These calculated values have been blurred a little, so none is exact.

In approximate r2SCAN, the interfacial segregation energy (Ge bulk reference) associated with Na as an interstitial at the interface of Ge on Si(001) (0.84×10¹⁴ per cm²) is -0.14 eV.
Approximate r2SCAN predicts the segregation energy from bulk GaN for Sc substituting for Al or Ga at the AlN/GaN(0001) interface (impurity sheet density 0.71×10¹⁴ cm⁻²) to be about -0.2 eV.
This section concerns Mg substituting for Ga or In at the In$_{0.5}$Ga$_{0.5}$As/InP(001) interface (impurity sheet density 1.43×10¹⁴ cm⁻²), whose segregation energy from bulk In$_{0.5}$Ga$_{0.5}$As in approximate r2SCAN is 0.02 eV.
The segregation energy from bulk In$_{0.5}$Al$_{0.5}$As that approximate r2SCAN assigns to Sb substituting for As or P at the In$_{0.5}$Al$_{0.5}$As/InP(001) interface (impurity sheet density 0.72×10¹⁴ cm⁻²) is -0.1 eV.
The segregation energy from bulk Si$_{0.5}$Ge$_{0.5}$ for Sb substituting for Ge or Si at the interface between Si$_{0.5}$Ge$_{0.5}$ and the Ge(001) substrate (impurity sheet density 0.78×10¹⁴ cm⁻²) (remark: the alloy is an ordered stand-in), according to approximate r2SCAN, is about 0.09 eV.
The approximate HSE06 functional places the segregation energy from bulk GaAs for O_As at the Al$_{0.25}$Ga$_{0.75}$As/GaAs(001) interface (impurity sheet density 1.56×10¹⁴ cm⁻²) at about -0.51 eV.
Method: approximate HSE06; property: segregation energy from bulk Si$_{0.75}$Ge$_{0.25}$; structure: S in place of Ge or Si at the interface of Si0.75Ge0.25 on Si(001) (1.69×10¹⁴ per cm²) (remark: the alloy is an ordered stand-in); value: 0.0 eV.
Density functional theory with approximate HSE06 puts the segregation energy from bulk Si$_{0.5}$Ge$_{0.5}$ for the Na interstitial at the interface between Si$_{0.5}$Ge$_{0.5}$ and the Ge(001) substrate (impurity sheet density 1.55×10¹⁴ cm⁻²) (remark: the alloy is an ordered stand-in) at about -0.01 eV.
Method: approximate r2SCAN; property: segregation energy from bulk In$_{0.25}$Ga$_{0.75}$N; structure: As_N at the In$_{0.25}$Ga$_{0.75}$N/GaN(0001) interface (impurity sheet density 0.71×10¹⁴ cm⁻²); value: about -0.10 eV.
Going by approximate r2SCAN, the segregation energy from bulk Al$_{0.25}$Ga$_{0.75}$N for Be in place of Al or Ga at the interface of Al0.25Ga0.75N on GaN(0001) (0.95×10¹⁴ per cm²) should be -0.19 eV.
Property: interfacial segregation energy (Si bulk reference); system: the F interstitial at the interface between GaP and the Si(001) substrate (impurity sheet density 0.84×10¹⁴ cm⁻²); approximate r2SCAN value: about -0.48 eV.
